Surrogate-model predictions

When a Pd$_{2}$Si(10$\bar{1}$0)/CaH$_{2}$(100) stack is calculated with ML-r²SCAN+rVV10 (remark: this method failed a lab check: work of separation), the W$_{sep}$ is 1.94 J/m2.
We ran ML-r²SCAN+rVV10 on an Er(0001)/ZnO(10$\bar{1}$0) stack (remark: this method failed a lab check: work of separation) and found that its W$_{sep}$ is 3.04 J/m2.
We ran ML-r²SCAN+rVV10 on I4/mmm Gd2BiO2(001) on P6/mmm YGa2(10-11) and found that its W$_{sep}$ is 1.9 J/m2.
When a TaS$_{2}$(0001)/AlB2-type YSi$_{2}$(10$\bar{1}$0) stack is calculated with ML-r²SCAN+rVV10, the W$_{sep}$ is 0.73 J/m2.